# Machine-learning estimates for possibly hypothetical materials (not simulated directly)

We ran ML-r2SCAN on the (100) facet of GeO2 (germanium(IV) oxide) (I4/mmm) and found that its ionization energy is 8.34 eV. We ran ML-r2SCAN on AgMn(SeO4)2(31-2) surface (C2/m) and found that its ionization energy is 7.09 eV. When the (110) surface of Si28B4C31 (P-43m) is calculated with ML-r2SCAN, the ionization energy is 5.53 eV. When Na2GaAlS4(102) surface (I-42m) is calculated with ML-r2SCAN, the ionization energy is 5.48 eV. When Be3WN4(110) surface (I-42m) is calculated with ML-r2SCAN, the ionization energy is 6.35 eV. When Cs6H4S(011) surface (Cmcm) is calculated with ML-r2SCAN+rVV10, the ionization energy is 2.77 eV. We ran ML-r2SCAN on CaBe2N2(10-14) surface (P-3m1) and found that its ionization energy is 3.08 eV. We ran ML-r2SCAN on MgAl2GeN4(131) surface (Cmc21) and found that its ionization energy is 5.20 eV. When the (100) surface of In2AlN3 (Imm2) is calculated with ML-r2SCAN, the ionization energy is 5.39 eV. When the (100) facet of YFeO3 (YFO) (Pnma) is calculated with ML-r2SCAN+U, the ionization energy is 5.88 eV. We ran ML-r2SCAN on the (001) surface of Li4ThTa2N6 (Fmm2) and found that its ionization energy is 3.14 eV. We ran ML-r2SCAN on the (11-20) surface of GaAs (R-3) and found that its ionization energy is 5.14 eV.